ML-r²SCAN gives Ni2ScY (#38) a reflectivity (650 nm) of 57.5 %. ML-r2SCAN+rVV10 gives Sn4Y5Te (#139) a reflectivity (650 nm) of 45.8 %. ML-r²SCAN predicts that OsCaSi3 (#107) has a reflectivity (650 nm) of 63.7 %. ML-r²SCAN gives ZrYSi (#129) a reflectivity (650 nm) of 45.9 %. ML-r²SCAN gives La6RuAu5 (Immm) a reflectivity (650 nm) of 56.1 %. ML-r²SCAN predicts that NbCr2Se6 (#12) has a reflectivity (650 nm) of 38.1 %. ML-r²SCAN gives Cu6Au5Ge (Immm) a reflectivity (650 nm) of 77.2 %. ML-r²SCAN gives HfTa6Sn6 (P6/mmm) a reflectivity (650 nm) of 52.8 %.